Machine-learning estimates, not calculations

Compound & Symmetry & System & Theory & Remark & Result \\
\hline
monoclinic HfO2 & P21/c, No. 14 & beryllium at the hafnium position paired with tantalum at the hafnium position & ML-predicted DFT-HSE06 & shallow levels aren't counted & (2+/+) double donor level above the valence band 0.51 eV \\
diamond cubic Si & Fd-3m & vacancy of Si next to interstitial Cu & ML-predicted DFT-HSE06 & shallow levels aren't counted & (+/0) donor level above the valence band 0.23 eV \\